Values estimated by a neural network for real and hypothetical materials

When monoclinic GdDyV2O8 in #4 (300 K) is calculated with ML-r2SCAN, the c-axis lattice thermal conductivity is 3.7 W/mK.
When trigonal CsMgScCl6 in #163 (300 K) is calculated with ML-r²SCAN+rVV10, the c-axis lattice thermal conductivity is 0.41 W/mK.
When orthorhombic RbSmZnSe3 in #46 (300 K) is calculated with ML-r²SCAN+rVV10, the c-axis lattice thermal conductivity is 0.90 W/mK.
We ran ML-r2SCAN on triclinic barium digermanate (BaGe2O5) in #2 (300 K) and found that its c-axis lattice thermal conductivity is 3.15 W/mK.
We ran ML-r²SCAN+U on trigonal BaCaNiF6 in #163 (300 K) and found that its c-axis lattice thermal conductivity is 1.75 W/mK.
We ran ML-r2SCAN on orthorhombic LaRhS3 in #62 (300 K) and found that its c-axis lattice thermal conductivity is 4.2 W/mK.
We ran ML-r2SCAN on monoclinic Rb2PaF7 in #15 (300 K) and found that its c-axis lattice thermal conductivity is 0.92 W/mK.
We ran ML-r2SCAN on trigonal Li14Cd2Se9 in #147 (300 K) and found that its c-axis lattice thermal conductivity is 1.38 W/mK.
We ran ML-r²SCAN+rVV10 on tetragonal CaMgSe2 in #121 (300 K) and found that its c-axis lattice thermal conductivity is 2.50 W/mK.
We ran ML-r2SCAN on tetragonal terbium orthophosphate (TbPO4) in #141 (300 K) and found that its c-axis lattice thermal conductivity is 19.1 W/mK.
When triclinic LuWO4Cl in #2 (300 K) is calculated with ML-r2SCAN, the c-axis lattice thermal conductivity is 2.46 W/mK.
When tetragonal RbCa4Sb3 in #123 (300 K) is calculated with ML-r²SCAN+rVV10, the c-axis lattice thermal conductivity is 1.10 W/mK.
When monoclinic K4PH8Se4N3O12 in #14 (300 K) is calculated with ML-r²SCAN+U, the c-axis lattice thermal conductivity is 0.75 W/mK.
When tetragonal Ag2HgSiTe4 in #121 (300 K) is calculated with ML-r²SCAN+rVV10, the c-axis lattice thermal conductivity is 0.37 W/mK.
We ran ML-r²SCAN+U on monoclinic FrRbO2 in #15 (300 K) and found that its c-axis lattice thermal conductivity is 1.09 W/mK.
When tetragonal Li2InBS4 in #82 (300 K) is calculated with ML-r2SCAN, the c-axis lattice thermal conductivity is 8.3 W/mK.
We ran ML-r2SCAN on AgZnPSe4 in P-1 (at 300 K) and found that its c-axis lattice thermal conductivity is 0.82 W/mK.
When NaLi3Ga2B2S8 in C2/m (at 300 K) is calculated with ML-r2SCAN, the c-axis lattice thermal conductivity is 1.07 W/mK.
When tetragonal LiHoW2O8 in #113 (300 K) is calculated with ML-r2SCAN, the c-axis lattice thermal conductivity is 1.34 W/mK.
We ran ML-r2SCAN on orthorhombic calcium selenogallate (CaGa2Se4) in #66 (300 K) and found that its c-axis lattice thermal conductivity is 1.60 W/mK.
When tetragonal MnCrAsO6 in #102 (300 K) is calculated with ML-r²SCAN+U, the c-axis lattice thermal conductivity is 46 W/mK.
We ran ML-r²SCAN+rVV10 on triclinic Cs6Zn3Sn2As in #2 (300 K) and found that its c-axis lattice thermal conductivity is 0.317 W/mK.
When orthorhombic BaMg2O3 in #65 (300 K) is calculated with ML-r2SCAN, the c-axis lattice thermal conductivity is 7.3 W/mK.
When FrGeON in C2/m (at 300 K) is calculated with ML-r2SCAN, the c-axis lattice thermal conductivity is 2.34 W/mK.